Learned estimates of DFT results for real and hypothetical materials (not simulated directly):

At the ML-r2SCAN meta-GGA level, HfIr3 on ZnSe(001) shows an areal energy density of the interface of 0.83 J/m^2. According to ML-r2SCAN meta-GGA, the ScRh/ZnTe (001) interface has an areal energy density of the interface of 0.50 J/m^2. According to ML-r2SCAN meta-GGA, SrSi on O-terminated diamond(001) has an areal energy density of the interface of -4.04 J/m^2. According to ML-r2SCAN meta-GGA, the Er5Ga3/AlGaAs2 (001) interface has an areal energy density of the interface of -1.11 J/m^2. At the ML-r2SCAN meta-GGA level, the YIn3/Si (110) interface, with Te segregation shows an areal energy density of the interface of 0.63 J/m^2. At the ML-r2SCAN meta-GGA level, the LaSi2/ZnO (0001) interface shows an areal energy density of the interface of -3.86 J/m^2. At the ML-r2SCAN meta-GGA level, the NbAu2/Si (111) interface, with Au segregation shows an areal energy density of the interface of 0.75 J/m^2. At the ML-r2SCAN meta-GGA level, the La4Rh3/4H-SiC (0001) interface shows an areal energy density of the interface of 1.36 J/m^2. At the ML-r2SCAN meta-GGA level, the PdGe/GaP (110) interface shows an areal energy density of the interface of 0.94 J/m^2. According to ML-r2SCAN meta-GGA, the Mo3Ga/GaN (000-1) interface has an areal energy density of the interface of 1.91 J/m^2. At the ML-r2SCAN meta-GGA level, NiAs2 on AlGaSb2(001) shows an areal energy density of the interface of 0.75 J/m^2. At the ML-r2SCAN meta-GGA level, In on CdTe(110) shows an areal energy density of the interface of 0.10 J/m^2.